Output of a DFT surrogate for materials that may not exist (not simulated directly).

We ran ML-r²SCAN+rVV10 on Tl(0001) on ZnF2(110) (rutile structure) (remark: this method failed a lab check) and found that its work of separation is 0.50 J m-2. We ran ML-r²SCAN+rVV10 on a film of Zr(0001) on ε-TaN-type TaN(101̄1) (remark: this method failed a lab check) and found that its work of separation is 4.18 J m-2. When a film of Os(0001) on Ga-terminated Ti₂GaC(0001) is calculated with ML-r²SCAN+rVV10 (remark: this method failed a lab check), the work of separation is 4.31 J m-2. When Pt(001) on Y-ended YB2(0001) (aluminium diboride structure) is calculated with ML-r²SCAN+rVV10 (remark: this method failed a lab check), the work of separation is 5.19 J m-2. When Pb(001) on CaSnO3(001) (orthorhombic perovskite structure) is calculated with ML-r²SCAN+rVV10 (remark: this method failed a lab check), the work of separation is 0.68 J m-2. When a film of TiN(001) on LiGaO₂(100) is calculated with ML-r²SCAN+rVV10 (remark: this method failed a lab check), the work of separation is 1.96 J m-2. When a film of Au(001) on Ti₂N(101) is calculated with ML-r²SCAN+rVV10 (remark: this method failed a lab check), the work of separation is 3.22 J m-2. When Fe(110) on Mg-ended MgB2(0001) (aluminium diboride structure) is calculated with ML-r²SCAN+rVV10 (remark: this method failed a lab check), the work of separation is 3.18 J m-2. When TiAl(101) on Nb-ended Nb2AlC(0001) (211 MAX structure) is calculated with ML-r²SCAN+rVV10 (remark: this method failed a lab check), the work of separation is 4.37 J m-2. When a film of Ce(111) on polar orthorhombic hafnia-type HfO₂(210) is calculated with ML-r²SCAN+rVV10 (remark: this method failed a lab check), the work of separation is 1.86 J m-2. We ran ML-r²SCAN+rVV10 on a film of Pb(001) on diamond-type C(111) (remark: this method failed a lab check) and found that its work of separation is 0.43 J m-2. When Pt3Sn(111) on HfO2(001) (tetragonal zirconia structure) is calculated with ML-r²SCAN+rVV10 (remark: this method failed a lab check), the work of separation is 0.87 J m-2. We ran ML-r²SCAN+rVV10 on a film of Ga(010) on TiN(001) (remark: this method failed a lab check) and found that its work of separation is 1.26 J m-2. When a film of Rh(001) on KCl(110) is calculated with ML-r²SCAN+rVV10 (remark: this method failed a lab check), the work of separation is 0.68 J m-2. When NiAl(110) on LiF(110) (rock salt structure) is calculated with ML-r²SCAN+rVV10 (remark: this method failed a lab check), the work of separation is 0.59 J m-2. When CuZn(110) on N-ended Ta2N(0001) (ε-Fe2N structure) is calculated with ML-r²SCAN+rVV10 (remark: this method failed a lab check), the work of separation is 1.69 J m-2.